Properties predicted by machine learning for materials that may not exist (not first-principles results)

| Crystal | Theory | Remark | Electron Schottky barrier [eV] |
|---|---|---|---|
| cubic NiAl (110) on cubic BeSe (110), fit 2 | ML-r2SCAN+rVV10 with HSE06 band edges | this method failed a lab check | 1.45 |
| tetragonal MnGa (001) on cubic In₂O₃ (100) | ML-r2SCAN+rVV10 with HSE06 band edges | this method failed a lab check | -0.32 |